A fitted model's guesses for real and hypothetical materials (not simulated directly)

Nb₃O₇Br in Pnma | ML-r2SCAN | hole effective mass along the c axis: 5 m_0